At the ML-r2SCAN with hybrid band edges level, amorphous Zn0.8Sm0.2O1.1 on monolayer MoSe2 (remark: a learned potential made the glass; this method failed a lab check; 4f levels left out) shows a conduction band offset (CBO, barrier for electrons) of 0.77 eV.